Q: What does ML-r²SCAN give for tetragonal Ba5Y4 (I4/mmm)?
A: The crystal binding energy relative to isolated atoms is 2.82 eV/atom.

Q: What does ML-r²SCAN give for orthorhombic Ca3MgGeN4 (Pnna)?
A: The electron polaron mass is 0.391 m_e.

Q: What does ML-r²SCAN+U give for monoclinic Na3V3O8 (C2/m)?
A: The ΔE to next CB (same spin) is 0.02 eV.

Task: estimate the ML-r²SCAN result for trigonal HfZr3Sn2C2 (P3m1).
Answer: imaginary dielectric function ε2 (interband only) at 1 eV 22.1

Q: What does ML-r²SCAN give for Sc3AuAl3Fe2 (P-62m)?
A: The longitudinal sound velocity is 5.55 km/s.

Q: What does ML-r²SCAN+rVV10 give for cubic O14H24Cl12MnTe8Nb6 (Fm-3m)?
A: The electron effective mass for density of states calculations is 6.5 m_e.

Task: estimate the ML-r²SCAN result for triclinic Hf6Mn4VN5 (P-1).
Answer: RMS Fermi velocity 2.87 ×10⁵ m/s

Task: estimate the ML-r²SCAN+rVV10 result for SrTe3 (Aea2).
Answer: maximum phonon frequency 169 1/cm